formula, theory, remark, result
a-Ge24Sb13S63, ML-hybrid DFT (HSE06), a learned potential made the glass, estimated electronic gap not counting tail states 2.83 eV
amorphous Ge26As2S46Te26, ML-r2SCAN+D3, a learned potential made the glass, estimated electronic gap not counting tail states 1.56 eV
a-Sb35Si4Se42Ge19, ML-r2SCAN+D3, a learned potential made the glass, estimated electronic gap not counting tail states 1.25 eV
amorphous 72.6SiO2–20.4Al2O3–7La2O3 (mol%), ML-DFT (r2SCAN), a learned potential made the glass, estimated band gap including tail states 4.31 eV
amorphous Si42As8Se50, ML-hybrid DFT (HSE06), a learned potential made the glass, estimated electronic gap not counting tail states 2.51 eV
amorphous Al71Ta21As8 oxide, ML-hybrid DFT (HSE06), a learned potential made the glass, estimated band gap including tail states 5.02 eV
a-Mg12As9S79, ML-hybrid DFT (HSE06), a learned potential made the glass, estimated electronic gap not counting tail states 2.82 eV
amorphous 69.8SiO2–18.3Y2O3–11.8MgO (mol%), ML-DFT (r2SCAN), a learned potential made the glass, estimated band gap including tail states 4.66 eV
a-As18Ge3Te68Se11, ML-hybrid DFT (HSE06), a learned potential made the glass, estimated electronic gap not counting tail states 1.31 eV
amorphous Si90Ta10 oxynitride with 10% N, ML-hybrid DFT (HSE06), a learned potential made the glass, estimated band gap including tail states 4.16 eV
a-Al33S67, ML-r2SCAN+D3, a learned potential made the glass, estimated electronic gap not counting tail states 2.73 eV
a-Si0.69Sc0.31O1.532N0.209, ML-DFT (r2SCAN), a learned potential made the glass, estimated band gap including tail states 3.57 eV
a-Sb26Ge11Si19Te44, ML-hybrid DFT (HSE06), a learned potential made the glass, estimated electronic gap not counting tail states 1.37 eV
a-As32Sb36Si12Te20, ML-r2SCAN+D3, a learned potential made the glass, estimated electronic gap not counting tail states 1.07 eV
a-Al0.57Ga0.43O1.245N0.17, ML-hybrid DFT (HSE06), a learned potential made the glass, estimated band gap including tail states 3.95 eV
amorphous 83Ga2O3–12Y2O3–5Al2O3 (mol%), ML-DFT (r2SCAN), a learned potential made the glass, estimated band gap including tail states 3.34 eV
amorphous Ga17Ge12Si5Se66, ML-hybrid DFT (HSE06), a learned potential made the glass, estimated electronic gap not counting tail states 2.27 eV
a-Si0.52Sc0.48O1.112N0.432, ML-DFT (r2SCAN), a learned potential made the glass, estimated band gap including tail states 3.23 eV
amorphous 62.8SiO2–16.3Al2O3–20.9MgO (mol%), ML-hybrid DFT (HSE06), a learned potential made the glass, estimated band gap including tail states 5.56 eV
amorphous Ge41Se51Te8, ML-hybrid DFT (HSE06), a learned potential made the glass, estimated electronic gap not counting tail states 1.86 eV
amorphous 90.7SiO2–5.5Y2O3–3.8Al2O3 (mol%), ML-hybrid DFT (HSE06), a learned potential made the glass, estimated band gap including tail states 6.06 eV
a-Sb24Ge11Se65, ML-r2SCAN+D3, a learned potential made the glass, estimated electronic gap not counting tail states 1.58 eV
amorphous 84.8SiO2–8.7Ta2O5–6.5TiO2 (mol%), ML-hybrid DFT (HSE06), a learned potential made the glass, estimated band gap including tail states 5.29 eV
amorphous Si66La34 oxynitride with 20% N, ML-hybrid DFT (HSE06), a learned potential made the glass, estimated band gap including tail states 4.63 eV